Predictions of a model fitted to DFT for real and hypothetical materials (not calculations)

| compound | theory | remark | n-type SBH [eV] |
|---|---|---|---|
| WN on Si(001), with segregated Sb | ML-r²SCAN with HSE06 band edges | this method failed a lab check | 0.28 |
| CdZnTe2(001) contacted by copper dialuminide | ML-r²SCAN with HSE06 band edges | this method failed a lab check | 0.50 |
| AlGaN2(000-1) contacted by lanthanum monoselenide | ML-r²SCAN with HSE06 band edges | this method failed a lab check | 2.37 |
| germanium(001) contacted by ZrNi3 | ML-r²SCAN with HSE06 band edges | this method failed a lab check | 0.43 |
| O-terminated diamond(001) contacted by LaPt2 | ML-r²SCAN with HSE06 band edges | this method failed a lab check | 4.08 |
| silicon(001) contacted by triiron silicide, with As segregated at the interface | ML-r²SCAN with HSE06 band edges | this method failed a lab check | 0.41 |
| germanium(111) contacted by Pd2As | ML-r²SCAN with HSE06 band edges | this method failed a lab check | 0.63 |
| YCu5 on AlGaSb2(001) | ML-r²SCAN with HSE06 band edges | this method failed a lab check | 0.26 |